# Values estimated by a neural network (not calculations)

When Sc5Co2Pt (space group No. 140) is calculated with ML-r²SCAN, the maximum local spin magnetic moment μ_spin within a sphere is 0.7 μB.

We ran ML-r2SCAN+U on Ag2VO(P2O7) (space group No. 100) and found that its maximum local spin magnetic moment μ_spin within a sphere is 0.7 μB.

When Mo6RhCo5 (space group No. 71) is calculated with ML-r²SCAN, the maximum local spin magnetic moment μ_spin within a sphere is 1.3 μB.

We ran ML-r²SCAN on Sr2Ta2Ge8Ir9Pd (space group No. 11) and found that its maximum local spin magnetic moment μ_spin within a sphere is 0.3 μB.

We ran ML-r²SCAN on ScFeMn4Zn2 (space group No. 123) and found that its maximum local spin magnetic moment μ_spin within a sphere is 3.6 μB.

When MnRhPd (space group Cm) is calculated with ML-r²SCAN, the maximum local spin magnetic moment μ_spin within a sphere is 3.9 μB.

When AcPaMn4Si4 (space group No. 123) is calculated with ML-r²SCAN, the maximum local spin magnetic moment μ_spin within a sphere is 3.4 μB.

When U2Be2Al19Zn4 (space group No. 12) is calculated with ML-r²SCAN, the maximum local spin magnetic moment μ_spin within a sphere is 2.4 μB.